Formula  Functional  Remark  Work of separation [J/m²]
film of Pt (111) on Hf-terminated aluminium diboride-structured HfB₂ (0001)  ML-r2SCAN+rVV10  this method failed a lab check  6.13
TiN(001) on VN(110) (rock salt structure)  ML-r2SCAN+rVV10  this method failed a lab check  2.51
film of Zn (0001) on fluorite-structured NiSi₂ (110)  ML-r2SCAN+rVV10  this method failed a lab check  1.37
film of Rh (111) on orthorhombic perovskite-structured CaZrO₃ (001)  ML-r2SCAN+rVV10  this method failed a lab check  1.54